Estimated by a model fitted to DFT

According to estimated r2SCAN+rVV10, cubic PbTe(110) covered by orthorhombic PtGe₂(101) (remark: this method failed a lab check: work of separation) has an ideal work of separation (W_sep) of 0.94 J/m^2.